ML estimates for possibly hypothetical materials (not simulated directly):

Task: estimate the ML-r²SCAN result for KMo6S12 [P-6c2].
Answer: shear modulus of elasticity 16 GPa